At the ML-HSE06 level, MnCo₂CaO₆ (Cm, No. 8) shows an electronic polarizability volume of 15.6 Å³ per formula unit.
At the ML-r2SCAN level, Sr₂SeSO₆ (Aem2, No. 39) shows an electronic polarizability volume of 14.2 Å³ per formula unit.
At the ML-HSE06 level, InSb4F13 (I-4) shows an electronic polarizability volume of 26.6 Å³ per formula unit.
At the ML-r2SCAN and r2SCAN+rVV10 level, AsSF (P21) shows an electronic polarizability volume of 7.6 Å³ per formula unit.
At the ML-HSE06 level, Rb2PtBr6 (Fm-3m) shows an electronic polarizability volume of 31.7 Å³ per formula unit.
According to ML-r2SCAN, Rb2U3O8(OsO3)2 (P-1) has an electronic polarizability volume of 47.0 Å³ per formula unit.
According to ML-HSE06, TiSr₇O₉ (P-1, No. 2) has an electronic polarizability volume of 30.9 Å³ per formula unit.
At the ML-r2SCAN and r2SCAN+rVV10 level, Sb₂OSe₂ (C2/m, No. 12) shows an electronic polarizability volume of 21.0 Å³ per formula unit.
At the ML-r2SCAN level, Sr2GaSbO6 (R3) shows an electronic polarizability volume of 14.7 Å³ per formula unit.
At the ML-HSE06 level, BiPO₂S₂ (P-1, No. 2) shows an electronic polarizability volume of 16.2 Å³ per formula unit.
At the ML-r2SCAN level, Sm₂C₃N₆ (C2/m, No. 12) shows an electronic polarizability volume of 18.4 Å³ per formula unit.
According to ML-HSE06, BaCoV₂O₈ (R-3, No. 148) has an electronic polarizability volume of 21.7 Å³ per formula unit.
At the ML-r2SCAN and r2SCAN+rVV10 level, W₂MoS₆ (P-6m2, No. 187) shows an electronic polarizability volume of 29.2 Å³ per formula unit.
According to ML-HSE06, Mo₁₇O₂₄ (R-3, No. 148) has an electronic polarizability volume of 58.6 Å³ per formula unit.
At the ML-HSE06 level, Ra4GeSiSe8 (Pmc21) shows an electronic polarizability volume of 63.3 Å³ per formula unit.
At the ML-HSE06 level, ZrPO₄F (C2/m, No. 12) shows an electronic polarizability volume of 8.5 Å³ per formula unit.